GaZr3C2 in #194, pair of Ga_Zr and Zr_Ga antisite defects, charge: 0 by ML-DFT (r2SCAN) → energy cost of swapping two nearby atoms 4.64 eV
TaCoZn2 in F-43m, Co and Ta on each other's sites, charge: 0 by ML-DFT (r2SCAN) → energy cost of swapping two nearby atoms 1.01 eV
Ca2PaN3 in C2/m, Pa and Ca on each other's sites, charge: 0 by ML-DFT (r2SCAN) → energy cost of swapping two nearby atoms 0.88 eV
spinel Sc2ZnSe4, pair of Sc_Zn and Zn_Sc antisite defects, charge: 0 by ML-r2SCAN+rVV10 → energy cost of swapping two nearby atoms 1.31 eV